## amorphous As23Ge21Ga15Te31Se10
ML-HSE06 hybrid DFT results
remark: a learned potential made the glass
predicted Eg (without band tails): 1.55 eV

## cubic Mn3CuO (manganese copper oxide) (Pm-3m), (310) slab
an ML model of the study of adsorption in HSE06 (starting from r2SCAN's structures) results
adsorption energy E_ads of H at the HSE06 level: -0.51 eV

## antiperovskite Na3OCl (110) on an orthorhombic AlTaO4 (010) substrate
ML-r2SCAN+rVV10 with HSE06 band edges results
valence-band edge of Na3OCl above that of AlTaO4: 1.53 eV

## a-GaO1.52Al0.65/4H-SiC gate stack
ML-r2SCAN with hybrid band edges results
remark: a learned potential made the glass; this method failed a lab check
electron injection barrier: -0.64 eV